Zn5Y6Si [Cmmm, #65] | ML-r2SCAN | predicted band gap: 0.0 eV
Sm2Mo2B3 [C2/m] | ML-r2SCAN+rVV10 (remark: 4f levels left out) | predicted band gap: 0.0 eV
Ga2Ca3Si3 [Pnma, #62] | ML-r2SCAN | predicted band gap: 0.0 eV
Sc5AgIr4 [P4/mmm] | ML-r2SCAN | predicted band gap: 0.0 eV
MgSrBaH4At2 [I4mm, #107] | ML-r2SCAN | predicted band gap: 2.7 eV
BaH2P2O6·2H2O [C2221, #20] | ML-r2SCAN | predicted band gap: 6.4 eV
AuCa2CO4F3 [Cm, #8] | ML-r2SCAN+D4 | predicted band gap: 2.5 eV
Os4Mo4C3S [P3m1, #156] | ML-PBEsol | predicted band gap: 0.0 eV
Co2Ir5 [R-3m, #166] | ML-r2SCAN | predicted band gap: 0.0 eV
Zr12BaCa7O32 [Cm, #8] | ML-r2SCAN | predicted band gap: 4.3 eV
GeIr2O7 [Pnna, #52] | ML-r2SCAN+rVV10 | predicted band gap: 0.0 eV
Ag2Co8TiErAs5 [I4, #79] | ML-r2SCAN (remark: 4f levels left out) | predicted band gap: 0.0 eV
Ga4ZrHf5 [P-31m, #162] | ML-r2SCAN | predicted band gap: 0.0 eV
Ni2PdTiO6 [R3] | ML-r2SCAN+U | predicted band gap: 1.4 eV
Al11SnGe6AsRh4 [Pmmm, #47] | ML-r2SCAN | predicted band gap: 0.0 eV
MgIr5PtZnBi4 [Imm2] | ML-r2SCAN | predicted band gap: 0.0 eV